Estimates, from a fitted model

Columns: ML-estimated work function Φ [eV]; ML-estimated Debye temperature Θ_D [kelvin]; ML-estimated bulk modulus [gigapascals]; ML-estimated rigidity modulus [gigapascals]; ML-estimated highest Γ-point phonon frequency [cm⁻¹]
Al₀.₇₅Ga₀.₄₆Te₂ = 4.82 201 29.7 16.4 360
Hf₃B₄ = 3.80 561 224 191 762
Zn₃O₅ = 5.34 478 166 55 802
SrPd₄ = 3.87 265 119 45.8 226
Ta₂SnTe₄ = 4.36 171 52 27.0 223
CoAsS₃ (C2/m, No. 12) = 5.43 259 32.5 22.5 435
Cd₃MnSe = 4.25 184 51 21.6 203
vanadium(V) sulfide (V₂S₅) = 5.17 326 40.8 24.9 548